Please note that all values here are machine-learned estimates of the indicated method's results, not actual calculations or measurements. Some random noise has been added.

Going by ML-HSE, the E_b (neutral defects, positive if bound) for Al at an interstitial site neighboring a Pd substitutional on Ti in tetragonal SrTiO3 (I4/mcm, tetragonal) should be 6.6 eV.
The predicted interfacial work of separation (both surfaces relaxed, impurity retained by the one that binds it more strongly) for a film of Sr(111) on Al-terminated 211 MAX-structured Ti₂AlC(0001) with 9.6 boron atoms per square nanometre at the interface (remark: not checked against measurements), using ML-r²SCAN, is 2.1 J/m^2.
Property: relaxed work of separation (cost per unit area of detaching the film, with the impurity on the more favourable face); system: Ag(111)/delafossite-structured PtCoO₂(01-12) with 1.2e15 atoms/cm² of fluorine between film and substrate (remark: not checked against measurements); ML-r²SCAN value: 1.3 J/m^2.
Modelling an interstitial vanadium atom where Tl meets Ge(111) (remark: an idealized interface) with ML-r²SCAN, one finds that the interface segregation energy (referenced to the dopant inside the semiconductor, negative if the best interface site attracts it) is about -1.42 eV.
For reference, the ML-r²SCAN segregation energy (negative when the best interface site is more stable than a site inside the semiconductor) for interstitial iron located at the Si(100)/TaNi₃ boundary (remark: an idealized interface) is -1.9 eV.
The value we adopt for the ML-HSE defect-pair binding energy of an extra tantalum atom on the monolayer as a nearest neighbour of substitutional arsenic on the Mo site in monolayer MoSe₂ (remark: all defects neutral) is 3.3 eV.
ML-HSE puts the binding energy (positive if they attract) (between neutral defects) for interstitial H next to interstitial Ni in diamond cubic Si (Fd-3m) at 1.56 eV.
If ML-HSE is used for the nearest-neighbour pair of oxygen on the S sublattice and the tin-on-Mo substitution in monolayer MoS₂, the resulting pair binding energy (energy of the isolated neutral defects minus that of the neutral pair) is 0.52 eV.
If you need the binding energy (positive if they attract) (between neutral defects) for Au on Ga's site next to Y on Ga's site in zinc-blende GaSb (F-43m), ML-HSE gives 0.7 eV.
If ML-r²SCAN is used for an extra chromium atom between lattice sites in the interfacial region of Cu/Si(100) (remark: an idealized interface), the resulting segregation energy per dopant atom is -1.1 eV.
In ML-r2SCAN+rVV10, the relaxed adhesion energy (work per area to split the interface, minimized over which surface keeps the impurity) associated with Sn(100) deposited over 13.3 atoms of oxygen per square nanometre on SiO₂(111) (α-cristobalite type) (remark: this method failed a lab check: a work of adhesion's change between two substrates) is about 0.56 J/m^2.
The ML-r2SCAN+rVV10 functional places the impurity-modified work of separation for rock salt-structured MgO(001) covered first with 13.3 atoms/nm² of nitrogen and then with CoAl(110) (remark: this method failed a lab check: a work of adhesion's change between two substrates) at 1.67 J/m^2.
Estimated binding energy (positive if they attract) (between neutral defects) for the molybdenum–selenium complex (Mo_{Si}–Se_{Si}) in silicon (Si) (ML-HSE): about 1.86 eV.
The complex binding energy for neutral defects (> 0 is attractive) obtained with ML-HSE for the Fe interstitial adjacent to Te at a substitutional site in Si is 0.4 eV.
